Surrogate-model predictions

Q: What does ML-predicted HSE06 give for Hf(i) [+4] in Si2N2O (orthorhombic)?
A: The migration barrier is 1.55 eV.

Q: What does surrogate HSE06 give for W migration by the interstitial mechanism in HfSiO4 (I41/amd) (zircon-type, charge 0)?
A: The energy barrier for diffusion (excluding formation) is 1.05 eV.

Q: What does ML-r2SCAN give for the +1 state of F_S + V_S complex in zinc-blende ZnS?
A: The long-range migration barrier is 2.49 eV.

Task: estimate the ML-HSE06 result for Ge migration by the interstitial mechanism in WS2 (P63/mmc) (bulk 2H, charge +2).
Answer: hopping barrier for long-range diffusion 1.35 eV

Q: What does ML-r2SCAN give for mobile interstitial As, q = +3 in Y3Al5O12 (garnet)?
A: The energy barrier for diffusion (excluding formation) is 1.13 eV.

Q: What does ML-estimated r2SCAN give for mobile interstitial He [+2] in zinc-blende InP?
A: The migration enthalpy is 1.1 eV.

Task: estimate the ML-predicted HSE06 result for the 0 state of diffusing Ti interstitials in CdTe (zinc-blende).
Answer: kinetic barrier to long-range diffusion 0.91 eV

Q: What does ML-HSE06 give for interstitial Ta diffusion in LaAlO3 (R-3c) (rhombohedral, charge +3)?
A: The migration barrier is 1.85 eV.

Q: What does surrogate HSE06 give for Au migration by the vacancy mechanism in Si (Fd-3m) (diamond-cubic, on Si's site, paired with a vacancy of Si, charge -1)?
A: The diffusion barrier is 1.6 eV.

Task: estimate the ML-HSE06 result for Cr atom at an interstitial site with charge 0 in BAs (zinc-blende).
Answer: migration energy 2.4 eV

Q: What does ML-predicted HSE06 give for Co_i with charge +1 in bixbyite In2O3?
A: The energy barrier for diffusion (excluding formation) is 0.82 eV.

Q: What does ML-r2SCAN give for the +2 state of C-site Ca with an adjacent C vacancy in SiC (4H)?
A: The kinetic barrier to long-range diffusion is 4.69 eV.

Task: estimate the ML-predicted r2SCAN result for interstitial Ag atoms [+2] in Cu2O (Pn-3m) (cuprite).
Answer: activation energy for migration 0.42 eV

Q: What does ML-predicted r2SCAN give for Lu hopping via vacancies in Ta (Im-3m) (bcc, on Ta's site, paired with a vacancy of Ta)?
A: The energy barrier for diffusion (excluding formation) is 1.06 eV.

Task: estimate the ML-estimated HSE06 result for Si(Te) diffusing via V(Te) carrying total charge -2 in ZnTe (F-43m) (zinc-blende).
Answer: migration barrier 2.1 eV

Task: estimate the ML-predicted r2SCAN result for Mn(C) diffusing via V(C) [+1] in C (diamond-cubic).
Answer: long-range migration barrier 8.49 eV

Q: What does ML-HSE06 give for B_i with charge +1 in monoclinic HfO2?
A: The diffusion barrier is 1.2 eV.

Q: What does ML-estimated HSE06 give for N_int in the -1 charge state in Al2O3 (corundum)?
A: The activation energy for migration is 1.92 eV.

Q: What does ML-estimated r2SCAN give for vacancy-assisted Hf on Ge sites (with V_Ge) in the -2 charge state in germanium?
A: The migration barrier is 1.68 eV.

Q: What does ML-r2SCAN give for Pd on interstitial sites, q = +2 in La2O3 (hexagonal)?
A: The diffusion barrier is 1.52 eV.

Task: estimate the surrogate HSE06 result for diffusing Br interstitials in the -1 charge state in GaSb (F-43m) (zinc-blende).
Answer: kinetic barrier to long-range diffusion 1.03 eV

Q: What does ML-predicted HSE06 give for barium migration by the vacancy mechanism in ZrO2 (P42/nmc) (tetragonal, on Zr's site, paired with a vacancy of Zr, charge -6)?
A: The diffusion barrier is 3.11 eV.

Q: What does estimated r2SCAN give for Sn on the Zn site paired with a Zn vacancy carrying total charge 0 in ZnSe (F-43m) (zinc-blende)?
A: The migration barrier is 1.58 eV.

Q: What does estimated r2SCAN give for the +3 state of interstitially diffusing Ta in wurtzite AlN?
A: The migration energy is 1.75 eV.